ML estimates for possibly hypothetical materials (not first-principles results)

ML-r2SCAN+U predicts that NiV2O6·4H2O in C2/c has a mean electron effective mass of 8 m_e.

ML-r2SCAN predicts that NaLu2F7 in Pca21 has a mean electron effective mass of 0.6 m_e.

ML-r2SCAN+rVV10 predicts that Cs2Li2HfTe4 in C222 has a mean electron effective mass of 0.9 m_e.

ML-r2SCAN+U gives HfV4Cu8O20 in P1 a mean electron effective mass of 13 m_e.